Surrogate-model predictions

- TaB(010) grown on CdF<sub>2</sub>(110): ML-estimated r²SCAN+rVV10 (remark: this method failed a lab check: work of separation) work of separation 2.89 J m⁻²
- TiSi(110) grown on Cu<sub>2</sub>SiS<sub>3</sub>(010): ML-estimated r²SCAN+rVV10 (remark: this method failed a lab check: work of separation) work of separation 1.42 J m⁻²
- Re(0001) on Si2N2O(010) (sinoite structure): ML-estimated r²SCAN+rVV10 (remark: this method failed its lab check) work of separation 2.57 J m⁻²
- MgAl<sub>2</sub>C<sub>2</sub>(0001) grown on LaScO<sub>3</sub>(100): ML-estimated r²SCAN+rVV10 work of separation 1.39 J m⁻²